Surrogate-model predictions

surrogate HSE06 run on wurtzite GaN in P63mc, manganese substituting for gallium beside a Ge_Ga substitution finished: energy lowering upon pairing, Ge_Ga(+1) + Mn_Ga(-1) → Ge_Ga–Mn_Ga(0) = 0.52 eV
ML-estimated HSE06 run on rutile GeO2, N-on-O substitution directly beside C occupying one O site finished: energy gain upon C_O(0) + N_O(0) → C_O–N_O(0) = 1.42 eV
surrogate HSE06 run on diamond, P_C-Ni_i pair finished: stabilization energy of the pair in P_C(0) + Ni_i(-1) → P_C–Ni_i(-1) = 2.24 eV
ML-estimated HSE06 run on zinc-blende SiGe in F-43m, N interstitial beside Ag replacing a Si atom, an ordered alloy finished: binding energy (positive if they attract) (Ag_Si(-1) + N_i(0) → Ag_Si–N_i(-1)) = 0.76 eV